compound; symmetry; case; functional; E_f [eV]
C₂₀CuTi₁₉; No. 74; neutral C vacancy, in the carbon-rich limit; ML-r²SCAN; -0.1